These calculated values have been blurred a little, so none is exact.

Evaluating the partition energy (inside Si0.75Ge0.25 less inside Si) for Si$_{0.75}$Ge$_{0.25}$ on (110) Si with Bi substitution for either Ge or Si at the interface (1.19×10¹⁴ per cm²) (remark: the alloy is an ordered stand-in) with approximate DFT-r2SCAN gives -0.07 eV.
The approximate DFT-HSE06 prediction for the transition level above valence band (0/-2) of the C-vacancy pair (CAs–VAs) in zinc-blende AlAs (F$\bar{4}$3m) is 1.42 eV.
When Cmcm LaRh (010) on P6$_{3}$/mmc Hf$_{2}$S (0001) is treated with approximate r2SCAN+rVV10, the work of separation is about 3.16 J/m².
We report the approximate DFT-HSE06 binding energy (positive if they attract) (between neutral defects) for Al on Ti's site next to F on O's site in rutile TiO2 (P42/mnm) (remark: sensitive to the host's soft mode) as 3.84 eV.
The approximate DFT-HSE06 prediction for the segregation energy (from the interior of Si0.75Ge0.25) of substitutional Mg on Ge or Si sites at the Si/Si$_{0.75}$Ge$_{0.25}$(001) heterointerface (1.66×10¹⁴ per cm²) (remark: the alloy is an ordered stand-in) is about -0.08 eV.
When a Pb (111) coating on wurtzite-type BeO (10$\bar{1}$0) is treated with approximate r2SCAN+rVV10 with HSE06 band edges, the electron barrier is about 4.38 eV.
Based on approximate dielectric-dependent hybrid+SOC, the hole barrier from the first layer into the second for the interface of β-Al$_{1.25}$In$_{0.5}$Ga$_{0.25}$O$_{3}$ with β-(Al$_{x}$Ga$_{1-x}$)$_{2}$O$_{3}$ (x = 0.25) (substrate: β-Al$_{1.25}$In$_{0.5}$Ga$_{0.25}$O$_{3}$(010)) (remark: this method failed a lab check: barrier for holes) is estimated at -0.2 eV.
Modelling Al on Si's site next to N on O's site in HfSiO4 (I41/amd) with approximate DFT-HSE06, one finds that the binding energy (positive if they attract) (Al_Si(-1) + N_O(-1) → Al_Si–N_O(-2)) is -1.18 eV.
System: the Cl-H pair ($\mathrm{Cl_{O}}$–$\mathrm{H_{i}}$) in Cu$_{2}$O (Pn$\bar{3}$m); functional: approximate DFT-HSE06; binding energy (positive if they attract) (between neutral defects): 1.72 eV.
In the approximate DFT-HSE06 description of Cu as an interstitial at the interface of GaP on Si(001) (1.69×10¹⁴ per cm²), the segregation energy (from the interior of Si) is about -0.02 eV.
Checked the approximate DFT-HSE06 binding energy (positive if they attract) (between neutral defects) for the B-B pair (BC–BC) in 3C-SiC and got 1.07 eV.
Question: For As on Si's site next to a vacancy of O in α-quartz SiO2 (P3221), what is the binding energy (positive if they attract) (between neutral defects) in approximate DFT-HSE06? Answer: 2.1 eV.
The approximate DFT-r2SCAN value of the transition level above valence band (+4/+2) for S on N's site next to a vacancy of N in wurtzite GaN (P63mc) (remark: S_N–v_N(+4) may not be converged; at or just beyond a band edge in HSE06) is about -0.10 eV.
If you need the transition level above valence band (-2/-3) for Si on Al's site next to Ti on Al's site in α-Al2O3 (R-3c), approximate PBE0 gives about 8.7 eV.
This section concerns germanium sitting on aluminum or indium sites where the In$_{0.5}$Al$_{0.5}$As layer meets the underlying InP(001) (0.72×10¹⁴ per cm²), whose segregation energy (from the interior of In0.5Al0.5As) in approximate DFT-r2SCAN is about -0.05 eV.
For interstitial Si diffusion in BeO (P6$_{3}$mc, wurtzite, charge state 0) (remark: The test that the top is a first-order saddle didn't settle), the approximate DFT-HSE06 migration barrier (within the (0 0 1) plane) is about 0.6 eV.
This section concerns a (10-12) grain boundary in Ru with C in hole 2 and S for its tight atom, whose segregation energy per defect in approximate DFT-r2SCAN is about -1.41 eV.
Here the unrelaxed work of separation for a crystalline Tc$_{3}$Pt gate electrode on amorphous HfO$_{2}$, interfacial oxygen 7 nm⁻² (remark: a learned potential made the glass) is given by approximate DFT-r2SCAN as about 2.3 J/m².
